Surrogate-model predictions

We ran surrogate hybrid DFT (HSE06) on Ag on Zn's site next to Sc on Ga's site in InGaZnO4 (P2/m) (an ordered alloy) (remark: shallow levels aren't counted) and found that its (0/+1) charge transition level above the VBM is 0.3 eV.
When Mn migration by the interstitial mechanism in GaN (P63mc) (wurtzite, charge +1) is calculated with ML-hybrid DFT (HSE06), the migration barrier is 1.07 eV.
When the carbon-yttrium pair (C_i–Y_Si) in beta-Si3N4 is calculated with ML-hybrid DFT (HSE06) (remark: shallow levels aren't counted), the (0/+1) charge transition level above the VBM is 1.72 eV.
When the lithium-fluorine pair (Li_i–F_O) in alpha-quartz SiO2 (P3_221) is calculated with estimated hybrid DFT (HSE06) (remark: shallow levels aren't counted), the (-2/0) charge transition level above the VBM is 7.66 eV.
We ran surrogate DFT (r2SCAN) on interstitial yttrium (Y_i) diffusion in Si (3+ charge state) and found that its migration barrier is 1.51 eV.
When vacancy-assisted diffusion of substitutional sulfur on tantalum sites in rock-salt TaC (Fm-3m) is calculated with ML-DFT (r2SCAN), the migration barrier is 5.04 eV.
We ran estimated hybrid DFT (HSE06) on the oxygen-lanthanum pair (O_i–La_Hf) in Hf1 O2 (Pca2_1) (remark: shallow levels aren't counted) and found that its (-1/+1) charge transition level below the CBM is 4.88 eV.
When the chlorine-titanium pair (Cl_i–Ti_Ge) in argutite (GeO2) is calculated with ML-hybrid DFT (HSE06), the pairing energy (isolated defects minus complex) for Ti_Ge^{0} + Cl_i^{+1} -> (Ti_Ge–Cl_i)^{+1} is 0.38 eV.